{"compound": "K2CdPb", "space_group": "Cmcm", "system": "at 300 K", "method": "ML-DFT (r2SCAN)", "isotopically pure lattice thermal conductivity [W m-1 K-1]": 0.60}
{"compound": "orthorhombic LuInAl2O6 (lutetium indium aluminum oxide)", "space_group": "#31", "method": "ML-hybrid DFT (HSE06)", "remark": "without LO-TO splitting", "highest Γ-point phonon frequency [cm^-1]": 753}
{"compound": "monoclinic Nb11Mo5 intermetallic", "space_group": "#6", "method": "ML-DFT (r2SCAN)", "bulk modulus B [GPa]": 204}
{"compound": "a-MgO-Ta2O5 (molar ratio 90.7:9.3)", "method": "ML-r²SCAN+rVV10", "remark": "a learned potential made the glass", "Young's modulus E [GPa]": 125}